Estimates, from a fitted model

# ML-estimated total thermal conductivity [W/(cm K)]
KAg9Te5 (R-3c) = 0.0022
In0.44Sc1.56O3 = 0.09
BaRh2S4 = 0.026
TaSe1.9Te0.1 (R3m) = 0.038
BeAl1.98Cr0.02O4 = 0.29
Y0.5Al0.5N (P6_3mc) = 0.08
Sr2CaBi2 = 0.012
Cd11MgNa6S12Se3 = 0.016
Ir2K3NdS7Zn = 0.014
DyAgAs2 = 0.17
CrPSe2 (R3m) = 0.031
LaAgSe2 (P2_1/c) = 0.009
MgCuSe2 = 0.065
Er2Mo2O7 (C2/m) = 0.034
ZrP12Ru4 = 0.073
LiInSiS4 = 0.022